Machine-learning estimates, not calculations

Task: estimate the estimated r2SCAN+rVV10 result for Pm-3n Cr3Si(100) on Fm-3m LaTe(100).
Answer: work of separation 2.5 J/m²

Q: What does estimated r2SCAN+rVV10 give for 3C-Ag(100) on a cubic CoSi(100) substrate?
A: The work of separation is 2.2 J/m².

Task: estimate the estimated r2SCAN+rVV10 result for Pnma Fe3C(110) on Pnma PtSi(101).
Answer: work of separation 3 J/m²

Q: What does estimated r2SCAN+rVV10 give for the Cu3Au(111)/orthorhombic perovskite-structured LaGaO3(100) interface (remark: this method failed a lab check: a work of adhesion's change between two substrates)?
A: The work of separation is 1.1 J/m².

Q: What does estimated r2SCAN+rVV10 give for face-centered cubic Au(100) on a tetragonal Ni2B(211) substrate?
A: The work of separation is 3 J/m².

Task: estimate the estimated r2SCAN+rVV10 result for the Li(110)/Ti-terminated 211 MAX-structured Ti2GaC(0001) interface (remark: this method has passed no lab check, and failed one on pairs that react).
Answer: work of separation 2.1 J/m²

Task: estimate the estimated r2SCAN+rVV10 result for Mn5Si3-type Ti5Si3(10-11) on a cubic Cu3NbS4(110) substrate (remark: this method failed a lab check: work of separation).
Answer: work of separation 2.2 J/m²

Q: What does estimated r2SCAN+rVV10 give for the Rh(111)/TiAl-terminated antiperovskite-structured Ti3AlC(111) interface (remark: this method has passed no lab check, and failed one on pairs that react)?
A: The work of separation is 5.8 J/m².

Task: estimate the estimated r2SCAN+rVV10 result for face-centered cubic Au(110) on a tetragonal PbF4(001) substrate (remark: this method failed a lab check: work of separation).
Answer: work of separation 0.9 J/m²

Task: estimate the estimated r2SCAN+rVV10 result for hexagonal Ti2AlC(0001) on a bct In(110) substrate.
Answer: work of separation 3 J/m²

Q: What does estimated r2SCAN+rVV10 give for Pm-3m HfIr3(100) on Fm-3m NdSb(100)?
A: The work of separation is 3.2 J/m².

Task: estimate the estimated r2SCAN+rVV10 result for the In(101)/orthorhombic perovskite-structured NaTaO3(010) interface (remark: this method failed a lab check: a work of adhesion's change between two substrates).
Answer: work of separation 0.5 J/m²

Task: estimate the estimated r2SCAN+rVV10 result for cubic Ge(111) on a cubic Rb2SnCl6(110) substrate.
Answer: work of separation 0.5 J/m²

Task: estimate the estimated r2SCAN+rVV10 result for orthorhombic HfGeTe4(010) on a cubic K2SiF6(110) substrate.
Answer: work of separation 0.2 J/m²

Q: What does estimated r2SCAN+rVV10 give for cubic TiW(110) [bcc (110)] on a FeB-type TiB(001) substrate?
A: The work of separation is 4.8 J/m².

Q: What does estimated r2SCAN+rVV10 give for tetragonal Th2N2Te(101) on a tetragonal Ga2Te5(100) substrate?
A: The work of separation is 0.6 J/m².

Task: estimate the estimated r2SCAN+rVV10 result for cubic C(110) on a cubic Cu3TaS4(110) substrate.
Answer: work of separation 1 J/m²

Q: What does estimated r2SCAN+rVV10 give for P63mc MgTe(10-10) on P63/mmc SrAgP(10-12)?
A: The work of separation is 0.8 J/m².

Q: What does estimated r2SCAN+rVV10 give for Pm-3m CuAu3(100) on Fm-3m Ca(100)?
A: The work of separation is 3 J/m².

Task: estimate the estimated r2SCAN+rVV10 result for F-43m BeTe(111)B on P63mc ZnS(0001)A.
Answer: work of separation 2.1 J/m²

Q: What does estimated r2SCAN+rVV10 give for Immm V3B4(001) on Pm-3m TmMg(100)?
A: The work of separation is 3.2 J/m².

Q: What does estimated r2SCAN+rVV10 give for Pa-3 PdAs2(100) on F-43m GaSb(100) (remark: this method failed a lab check: work of separation)?
A: The work of separation is 1.2 J/m².

Task: estimate the estimated r2SCAN+rVV10 result for P213 PdGa(100) on Fm-3m BaO(100) (remark: this method failed a lab check: work of separation).
Answer: work of separation 0.9 J/m²

Task: estimate the estimated r2SCAN+rVV10 result for P63/mmc Ru(10-10) on P63/mmc AuSn(10-10).
Answer: work of separation 3.2 J/m²